Task: estimate the ML-r2SCAN+rVV10 result for a nickel(001) coating on tantalum hemicarbide (011̄2) (remark: this method failed a lab check).
Answer: interfacial work of separation 4.39 J m⁻²

Task: estimate the ML-DFT (r2SCAN) result for LaAu₂Al₃ (C2/m).
Answer: B0 101 GPa

Task: estimate the ML-r2SCAN+rVV10 result for a neutral vacant Rb site in NaRbTe₂ (P4/nmm) (μ_Rb at the Rb-rich limit).
Answer: defect formation energy 3.15 eV

Task: estimate the ML-r2SCAN+U result for BeCo₃Al₈O₁₆ (P6₃mc).
Answer: estimated energy gap 3.87 eV

Q: What does ML-DFT (r2SCAN) give for a dilute Ba solute in Cr (Im-3m)?
A: The dissolution energy from the elemental solute is 6.54 eV.

Q: What does ML-DFT (r2SCAN) give for Cu as a dilute alloying solute in Ru (P6₃/mmc)?
A: The dissolution energy from the elemental solute is 0.90 eV.

Task: estimate the ML-DFT (r2SCAN) result for a largely disordered Ru₃Pt electrode on zirconia (remark: a learned potential made the glass; this method failed a lab check).
Answer: effective work function 4.69 eV

Q: What does ML-r2SCAN with hybrid band edges give for Ga₀.₇Hf₀.₃O₁.₆₅ on top of silicon (remark: a learned potential made the glass; this method failed a lab check)?
A: The conduction band offset (Ga₀.₇Hf₀.₃O₁.₆₅ relative to Si) is 0.15 eV.

Q: What does ML-r2SCAN+U+rVV10 give for Ba₂Co₅Cu₂Br₁₈ (P1̄)?
A: The mh is 5.4 mₑ.

Task: estimate the ML-r2SCAN+rVV10 result for amorphous indium-germanium-sulfur (11 at.% In, 60 at.% Ge and 29 at.% S) (remark: a learned potential made the glass).
Answer: mass density ρm 4.68 g/cm^3

Q: What does ML-DFT (r2SCAN) give for CuV2Ti3O8 (R3m)?
A: The B0 is 172 GPa.

Q: What does ML-DFT (r2SCAN) give for SrCu₂GeS₄ (P3₂21)?
A: The estimated energy gap is 1.54 eV.